Estimated by a model fitted to DFT

{"compound": "HfO2", "space_group": "Pca21", "system": "Fe–N complex (Fe_i–N_O)", "method": "ML-predicted HSE06 hybrid DFT", "remark": "shallow levels aren't counted", "transition level ε(+2/+1) measured from the VBM [eV]": 2.08}
{"compound": "diamond cubic Si", "space_group": "Fd-3m", "system": "Li–Se complex (Li_i–Se_Si)", "method": "ML-predicted HSE06 hybrid DFT", "remark": "shallow levels aren't counted", "transition level ε(+2/+1) measured from the VBM [eV]": 0.18}
{"compound": "corundum (Al2O3)", "system": "Y–Be complex (Y_Al–Be_Al)", "method": "ML-estimated HSE06 hybrid DFT", "remark": "shallow levels aren't counted", "transition level ε(0/-1) measured from the VBM [eV]": 1.42}
{"compound": "α-GaN", "system": "N–Ca complex (N_i–Ca_Ga)", "method": "ML-HSE06 hybrid DFT", "remark": "shallow levels aren't counted", "transition level ε(+1/0) measured from the VBM [eV]": 0.96}